Surrogate-model predictions

According to ML-HSE06, interstitial F next to interstitial N in monoclinic HfO2 [P21/c] has an association energy ((F_i-N_i)^2+ formed from F_i^0 + N_i^2+, energy cost of separating the pair) of 1.42 eV.